Learned estimates of DFT results for real and hypothetical materials (not simulated directly)

formula	functional	remark	φ$_{Bn}$ [eV]
P63/mmc Dy(10-11) on I4/mmm Na2HgO2(110)	ML-r²SCAN+rVV10 with HSE06 band edges	this method failed a lab check; 4f levels left out	0.24
orthorhombic Y$_{4}$C$_{5}$(110)/tetragonal Sr$_{4}$As$_{2}$O(001) interface	ML-r²SCAN+rVV10 with HSE06 band edges	this method failed a lab check	0.43